ML-r2SCAN+rVV10 gives a TiSi2(001) (Fddd)/NbBO4(100) stack (remark: this method failed a lab check) a separation work of 1.65 J/m².